Machine-learning estimates, not calculations

P63/mmc VP(10-10) on Fm-3m NdSb(100)
functional: ML-predicted r²SCAN+rVV10
W_sep: 1.45 J/m2

hexagonal TaB2 (0001) deposited on α-Pt2Si (112)
functional: ML-predicted r²SCAN+rVV10
W_sep: 4.54 J/m2

Pm-3m VIr3(100) on Im-3m Fe(110)
functional: ML-predicted r²SCAN+rVV10
W_sep: 5.75 J/m2

hexagonal CdSe (10-10) deposited on cubic BeSe (111)A
functional: ML-predicted r²SCAN+rVV10
W_sep: 0.56 J/m2

Pm-3m NbO(100) on Pnnm In4Se3(010)
functional: ML-predicted r²SCAN+rVV10
remark: this method failed a lab check: work of separation
W_sep: 1.08 J/m2

orthorhombic Ir2Si (001) deposited on tetragonal Nb3Si (100)
functional: ML-predicted r²SCAN+rVV10
W_sep: 4.49 J/m2

Zn (0001) on top of B-ended NbB2 (0001) (aluminium diboride type)
functional: ML-predicted r²SCAN+rVV10
remark: this method has passed no lab check, and failed one on pairs that react
W_sep: 1.76 J/m2

CsCl-type TbZn (100) deposited on C15 MgCu2 (111)
functional: ML-predicted r²SCAN+rVV10
W_sep: 2.94 J/m2

orthorhombic ZrTe5 (010) deposited on hexagonal Re (0001)
functional: ML-predicted r²SCAN+rVV10
W_sep: 1.39 J/m2

orthorhombic PtGe2 (110) deposited on delafossite PtCoO2 (0001)
functional: ML-predicted r²SCAN+rVV10
W_sep: 4.25 J/m2

hcp Er (10-10) deposited on tetragonal CoPt (101)
functional: ML-predicted r²SCAN+rVV10
W_sep: 4.04 J/m2

Ni (111) on top of TiSi2 (111) (C54 structure)
functional: ML-predicted r²SCAN+rVV10
remark: this method has passed no lab check, and failed one on pairs that react
W_sep: 3.89 J/m2